1. Ge4Ta2O9 in P-3c1: ML-r2SCAN+U (remark: without LO-TO splitting) highest Γ-point phonon frequency 844 cm⁻¹
2. AgPdBO4 in Imma, (011) surface, from the bulk band edges: ML-HSE06 E_vac − E_VBM 6.31 eV
3. PbIn3Se4(0 1 1) surface in P2_1/c: ML-RPBE DFT (RPBE) adsorption energy for H* 0.52 eV
4. amorphous SiO2/HfO2 with an oxide layer of 75% Al and 25% Tm: ML-r2SCAN (remark: a learned potential made the glass; this method failed a lab check; the HfO2 is largely crystalline) shift in threshold voltage 0.025 V
5. ScCo6Ga2Ge4 in Cmcm: ML-r2SCAN shear modulus G 95 GPa
6. NaxAg1−xNbO3 (x = 0.5)/LaGaxSc1−xO3 (x = 0.5) interface on a (001) BaTiO3 substrate: an ML model of a dielectric-dependent hybrid with spin–orbit coupling (remark: this method failed a lab check) E_c(LaGa0.5Sc0.5O3) - E_c(Na0.5Ag0.5NbO3) 3.28 eV
7. KHoO2 in R-3m, substitutional Sr impurity at the K site: ML-HSE06 (remark: further charges may be stable; 4f levels left out) (+1/0) thermodynamic transition level above the valence band edge 5.47 eV
8. Y10Sn4C3(1 0 1) surface in I4/mmm: ML-r2SCAN work function φ 2.91 eV
9. CaTl(3 2 1) surface in Pm-3m: ML-r2SCAN+rVV10 work function φ 3.20 eV
10. MgCl2(0001)/Na2S5(011): ML-r2SCAN+rVV10 with HSE06 band edges E_v(MgCl2) - E_v(Na2S5) -3.93 eV
11. BaSr3F8 in Pm-3m, substitutional K impurity at the Ba site: ML-HSE06 (remark: further charges may be stable) (0/-1) thermodynamic transition level above the valence band edge 1.08 eV
12. amorphous aluminum titanium oxynitride (Al0.71Ti0.29O1.058N0.391): ML-r2SCAN with HSE06's shift (remark: a learned potential made the glass; this method failed a lab check) predicted E_Tauc 3.68 eV
13. Sb2B3N3Te2I2 in P321: ML-r2SCAN+rVV10 predicted bandgap 0.88 eV
14. Ca0.5Pb0.5Zr0.5Hf0.5O3/KTaO3 interface on a (001) NaNbO3 substrate: an ML model of a dielectric-dependent hybrid with spin–orbit coupling (remark: this method failed a lab check) E_c(KTaO3) - E_c(Ca0.5Pb0.5Zr0.5Hf0.5O3) -1.86 eV
15. Al5Mg4Pt4 in I4/m: ML-r2SCAN shear modulus G 37.3 GPa
16. Se solute in hcp Co at 700 K: ML-r2SCAN ΔG_seg (bulk → GB) -0.70 eV
17. chalcopyrite BeSnP2, beryllium–tin anti-site defect pair, charge: 0: ML-r2SCAN antisite pair formation energy (nearby sites) 1.09 eV
18. Ce2SbBi in R-3m: ML-r2SCAN, quasi-harmonic to first order α_V/3 at room temperature (r2SCAN) 10.2 10⁻⁶/K
19. Pd2GeSi(0 0 1) surface in P2_1/m: ML-RPBE adsorption energy of CH3 calculated with the RPBE functional 0.44 eV
20. ML ZrNCl in contact with Cu(111): ML-r2SCAN+rVV10 unrelaxed separation energy per unit area 0.37 J/m^2
21. ML PdS2 in contact with PtTe: ML-r2SCAN+rVV10 unrelaxed separation energy per unit area 0.32 J/m^2
22. CdInPS in P3m1, substitutional F impurity at the S site: ML-r2SCAN+rVV10 with HSE06 band edges (remark: further charges may be stable) (+1/0) thermodynamic transition level above the valence band edge 1.51 eV
23. TaVAu6 in Pmm2: ML-r2SCAN shear modulus G 46.0 GPa
24. ReNi4Zn3 in P4/mmm: ML-r2SCAN bulk elastic modulus 197 GPa